Source of all values: a machine-learned model estimating the named method's output, not calculations or measurements. Some random noise has been added.

If you need the defect-defect binding energy for a defect pair in zinc-blende GaP with substitutional Cd on the Ga site next to the B interstitial (remark: all defects neutral), estimated HSE06 gives about 2.3 eV.
Note that the estimated r2SCAN+rVV10 relaxed film-substrate work of separation for the Sr(111)/ζ-Fe2N-type V2C(111) interface after the addition of 9.7 H atoms per square nanometre (remark: this method has passed no lab check, and failed one on pairs that react) is 1.90 J/m2.
The estimated r2SCAN value of the impurity-modified work of separation for TiAl(101) in contact with Hf-ended orthorhombic perovskite-type SrHfO3(101) across an interface containing 13.6 O atoms per square nanometre (remark: not checked against measurements) is 1.5 J/m2.
The estimated r2SCAN value of the segregation energy for substitutional P on the Si site at the Si(111) face beneath a layer of Y (remark: an idealized interface) is -3.09 eV.
What does estimated r2SCAN give for the interface segregation energy of a single C interstitial at the interface of VCoSi on Si(111) (remark: an idealized interface)? about -1.91 eV.
Estimated HSE06 predicts the pairing energy (isolated neutral defects minus neutral pair, positive if bound) for an interstitial Na atom and an extra Cr atom between lattice sites in adjacent positions in the SrTiO3 lattice to be 0.91 eV.
Checked the estimated HSE06 binding energy (energy released when two neutral defects form a neutral pair) for the first-neighbour pair formed by an interstitial Zn atom and a single As atom replacing Ge in Ge and got 0.47 eV.
